ML estimates for materials that may not exist:

ML-HSE06 + SOC run on GaAs/Al0.5625Ga0.4375As0.3125P0.6875, coherently strained to (001)-oriented GaAs0.5625Sb0.4375 (remark: this method failed a lab check) finished: valence band offset ΔEv (positive if lower in Al0.5625Ga0.4375As0.3125P0.6875) = 0.45 eV
ML-HSE06 + SOC run on Ge0.875Sn0.125/In0.625Ga0.375P, coherently strained to (001)-oriented Si0.5Ge0.5 (remark: this method failed a lab check) finished: valence band offset ΔEv (positive if lower in In0.625Ga0.375P) = 1.20 eV
ML-HSE06 + SOC run on InP/Al0.8125Ga0.1875As0.4375Sb0.5625 on InAs(001) (remark: this method failed a lab check) finished: valence band offset ΔEv (positive if lower in Al0.8125Ga0.1875As0.4375Sb0.5625) = -0.39 eV
ML-HSE06 + SOC run on InP/In0.5625Al0.4375As, coherently strained to (001)-oriented Al0.0625Ga0.9375As0.3125Sb0.6875 (remark: this method failed a lab check) finished: valence band offset ΔEv (positive if lower in In0.5625Al0.4375As) = -0.17 eV
ML-HSE06 + SOC run on Al0.5625Ga0.4375As0.8125P0.1875/Si0.96875Sn0.03125, coherently strained to (001)-oriented Zn (remark: this method failed a lab check) finished: valence band offset ΔEv (positive if lower in Si0.96875Sn0.03125) = -0.30 eV
ML-HSE06 + SOC run on GaSb/AlAs0.6875Sb0.3125 on InP(001) (remark: this method failed a lab check) finished: valence band offset ΔEv (positive if lower in AlAs0.6875Sb0.3125) = 1.02 eV
ML-HSE06 + SOC run on In0.1875Ga0.8125P/MgS on AlAs0.625P0.375(001) (remark: this method failed a lab check) finished: valence band offset ΔEv (positive if lower in MgS) = 2.12 eV
ML-HSE06 + SOC run on Al0.3125Ga0.6875As0.5P0.5/In0.25Ga0.75As, coherently strained to (001)-oriented In0.375Al0.625As (remark: this method failed a lab check) finished: valence band offset ΔEv (positive if lower in In0.25Ga0.75As) = -0.20 eV
ML-HSE06 + SOC run on Si0.125Ge0.875/AlAs0.9375P0.0625 on Si0.375Ge0.625(001) (remark: this method failed a lab check) finished: valence band offset ΔEv (positive if lower in AlAs0.9375P0.0625) = 1.15 eV
ML-HSE06 + SOC run on AlAs0.875Sb0.125/In0.5Al0.3125Ga0.1875P, coherently strained to (001)-oriented AlAs0.625Sb0.375 (remark: this method failed a lab check) finished: valence band offset ΔEv (positive if lower in In0.5Al0.3125Ga0.1875P) = 0.21 eV
ML-HSE06 + SOC run on GaAs0.25P0.75/In0.375Al0.3125Ga0.3125As, coherently strained to (001)-oriented InP (remark: this method failed a lab check) finished: valence band offset ΔEv (positive if lower in In0.375Al0.3125Ga0.3125As) = 0.16 eV
ML-HSE06 + SOC run on Al0.75Ga0.25Sb/ZnTe, coherently strained to (001)-oriented In0.75Al0.25As (remark: this method failed a lab check) finished: valence band offset ΔEv (positive if lower in ZnTe) = 0.54 eV
ML-HSE06 + SOC run on In0.5625Al0.25Ga0.1875As0.25P0.75/In0.9375Ga0.0625P on GaAs0.5625Sb0.4375(001) (remark: this method failed a lab check) finished: valence band offset ΔEv (positive if lower in In0.9375Ga0.0625P) = 0.06 eV
ML-HSE06 + SOC run on In0.25Ga0.75As/In0.375Al0.5Ga0.125P0.9375Sb0.0625 on GaSb(110) (remark: this method failed a lab check) finished: valence band offset ΔEv (positive if lower in In0.375Al0.5Ga0.125P0.9375Sb0.0625) = 0.33 eV
ML-HSE06 + SOC run on Al0.5Ga0.5N/In0.125Al0.875N, coherently strained to (0001)-oriented AlN (remark: this method failed a lab check) finished: valence band offset ΔEv (positive if lower in In0.125Al0.875N) = 0.05 eV
ML-HSE06 + SOC run on ZnS0.4375Se0.5625/In0.5Ga0.5P on In0.125Ga0.875As(001) (remark: this method failed a lab check) finished: valence band offset ΔEv (positive if lower in In0.5Ga0.5P) = -0.53 eV
ML-HSE06 + SOC run on InAs0.625P0.375/In0.0625Al0.9375As0.4375Sb0.5625, coherently strained to (001)-oriented InP (remark: this method failed a lab check) finished: valence band offset ΔEv (positive if lower in In0.0625Al0.9375As0.4375Sb0.5625) = -0.16 eV
ML-HSE06 + SOC run on In0.5Ga0.5As/In0.1875Al0.8125P, coherently strained to (110)-oriented GaAs (remark: this method failed a lab check) finished: valence band offset ΔEv (positive if lower in In0.1875Al0.8125P) = 1.07 eV
ML-HSE06 + SOC run on In0.75Ga0.25As/InAs0.9375Sb0.0625, coherently strained to (110)-oriented GaSb (remark: this method failed a lab check) finished: valence band offset ΔEv (positive if lower in InAs0.9375Sb0.0625) = -0.01 eV
ML-HSE06 + SOC run on InP/Zn0.125Mg0.875S on GaSb(001) (remark: this method failed a lab check) finished: valence band offset ΔEv (positive if lower in Zn0.125Mg0.875S) = 1.54 eV
ML-HSE06 + SOC run on CdS0.25Se0.75/In0.3125Al0.6875As0.4375Sb0.5625 on InP(110) (remark: this method failed a lab check) finished: valence band offset ΔEv (positive if lower in In0.3125Al0.6875As0.4375Sb0.5625) = -1.25 eV
ML-HSE06 + SOC run on In0.125Ga0.875As0.625Sb0.375/In0.375Ga0.625As, coherently strained to (001)-oriented GaAs (remark: this method failed a lab check) finished: valence band offset ΔEv (positive if lower in In0.375Ga0.625As) = 0.45 eV
ML-HSE06 + SOC run on GaP/In0.5625Al0.0625Ga0.375P, coherently strained to (001)-oriented GaAs0.9375P0.0625 (remark: this method failed a lab check) finished: valence band offset ΔEv (positive if lower in In0.5625Al0.0625Ga0.375P) = 0.17 eV
ML-HSE06 + SOC run on MgSe/InAs0.5P0.5, coherently strained to (001)-oriented InP (remark: this method failed a lab check) finished: valence band offset ΔEv (positive if lower in InAs0.5P0.5) = -1.65 eV